Machine-learning estimates, not calculations

Formula & Space group & Case & Functional & Remark & Result \\
\hline
wurtzite BeO & - & P-N pair ($\mathrm{P_{Be}}$–$\mathrm{N_{O}}$) & ML-predicted HSE06 hybrid DFT & shallow levels aren't counted & (2-/4-) charge transition level below the CBM 0.69 eV \\
wurtzite GaN & - & Ta-Li pair ($\mathrm{Ta_{Ga}}$–$\mathrm{Li_{Ga}}$) & estimated HSE06 hybrid DFT & shallow levels aren't counted & (+/0) charge transition level below the CBM 2.81 eV \\
2H-WSe$_{2}$ & P6$_{3}$/mmc & F-Al pair ($\mathrm{F_{Se}}$–$\mathrm{Al_{W}}$) & estimated HSE06 hybrid DFT & shallow levels aren't counted & (0/-) charge transition level below the CBM 1.37 eV \\
m-HfO$_{2}$ & - & F-B pair ($\mathrm{F_{O}}$–$\mathrm{B_{Hf}}$) & ML-estimated HSE06 hybrid DFT & shallow levels aren't counted & (+/0) charge transition level below the CBM 4.98 eV \\
diamond cubic Si & Fd$\bar{3}$m & Ge-Ag pair ($\mathrm{Ge_{Si}}$–$\mathrm{Ag_{Si}}$) & ML-HSE06 hybrid DFT & shallow levels aren't counted & (0/-) charge transition level below the CBM 0.35 eV \\
m-ZrO$_{2}$ & - & vacancy-Mg pair ($\mathrm{Vac_{Zr}}$–$\mathrm{Mg_{Zr}}$) & ML-predicted HSE06 hybrid DFT & shallow levels aren't counted & (4-/6-) charge transition level below the CBM 2.59 eV \\
beta-Ga$_{2}$O$_{3}$ & - & N-As pair ($\mathrm{N_{O}}$–$\mathrm{As_{O}}$) & estimated HSE06 hybrid DFT & shallow levels aren't counted & (0/2-) charge transition level below the CBM 0.75 eV \\
beta-Si$_{3}$N$_{4}$ & P6$_{3}$/m & K-Si pair ($\mathrm{K_{i}}$–$\mathrm{Si_{N}}$) & surrogate HSE06 hybrid DFT & shallow levels aren't counted & (0/2-) charge transition level below the CBM 0.65 eV \\
zinc-blende ZnSe & - & Sc-La pair ($\mathrm{Sc_{Zn}}$–$\mathrm{La_{Zn}}$) & estimated HSE06 hybrid DFT & shallow levels aren't counted & (2+/+) charge transition level below the CBM 0.06 eV \\
rutile SnO$_{2}$ & P4$_{2}$/mnm & N-Ca pair ($\mathrm{N_{O}}$–$\mathrm{Ca_{Sn}}$) & ML-estimated HSE06 hybrid DFT & shallow levels aren't counted & (4+/3+) charge transition level below the CBM 2.24 eV \\